We used a machine-learned model to estimate what the named method would give for every value below; these are not calculations or measurements. Some random noise has been added.

What does ML-r2SCAN give for the energy of segregation (dopant at the optimal interface site minus dopant in the semiconductor) of an extra H atom between lattice sites at the interface of SiGe(001) with an overlayer of Na (remark: an idealized interface)? -1.3 eV.
The ML-HSE06 functional places the incremental interstitial binding energy for the Zr interstitial held at a vacancy with three Si on neighbouring lattice sites in Ge (remark: all defects neutral) at 3.2 eV.
With exchange and correlation described by ML-HSE06, the neutral complex binding energy for a pair of adjacent defects in wurtzite AlN comprising the Cd-on-Al substitution and one W atom in place of a host Al atom is 2.0 eV.
The segregation energy (negative when the best interface site is more stable than a site inside the semiconductor) obtained with ML-r2SCAN for an interstitial Au atom at an interface site in the V2B3/Si(001) stack (remark: an idealized interface) is -2.27 eV.
For H on a host lattice site with vanadium at an interstitial site as its nearest neighbour in Ge, the ML-HSE06 pair dissociation energy (energy needed to split the neutral pair into isolated neutral defects) is 2.2 eV.
The predicted relaxed work of separation for Sn(100) bonded to Nb2O5(111) (B-type pentoxide structure) with H at an areal density of 2.0 nm^-2 in between (remark: this method failed a lab check: a work of adhesion's change between two substrates), using ML-r2SCAN+rVV10, is 0.60 J/m2.
Using ML-r2SCAN+rVV10, we find that the interfacial work of separation for the interface between In(101) and FeB-type TiSi(001) containing 6.8e14 atoms/cm² of H (remark: this method has passed no lab check, and failed one on pairs that react) is 1.3 J/m2.
System: the NiAl(110)/FeB-type TiB(101) interface after the addition of 10.1 H atoms per square nanometre (remark: this method has passed no lab check, and failed one on pairs that react); functional: ML-r2SCAN+rVV10; relaxed interfacial work of separation: about 1.6 J/m2.
The value we adopt for the ML-r2SCAN relaxed work of separation (impurity left on the energetically preferred surface) of β-gallia-type Al2O3(100) coated with In(101), with O at a coverage of 1/4 ML at the boundary (remark: not checked against measurements) is about 0.43 J/m².
Turning to Ca5Ge3 (relaxed from COD 1525750) on Si(110) with an extra Mo atom between lattice sites at the interface (remark: an idealized interface), the ML-r2SCAN segregation energy per atom (most stable interface position minus a position inside the semiconductor) amounts to -1.9 eV.
The ML-r2SCAN functional places the energy of segregation (dopant at the optimal interface site minus dopant in the semiconductor) for Sb substituting for Si at the interface that Si(111) forms with Rh (remark: an idealized interface) at about -0.7 eV.
For a layer of Sb(0001) on a substrate of Sr-ended cubic perovskite-type SrMoO3(001) with 9.6 atoms of Mn per square nanometre sandwiched between them (remark: not checked against measurements), the relaxed separation work (lower of the values for leaving the impurity on the film or on the substrate) at the ML-r2SCAN level of theory is about 0.5 J/m2.
In this work, the complex binding energy (sum of the two neutral formation energies minus that of the neutral pair) for one Ti atom in place of a host W atom as a nearest neighbour of Cr on the W sublattice in monolayer WSe2 at the ML-HSE06 level is 0.72 eV.
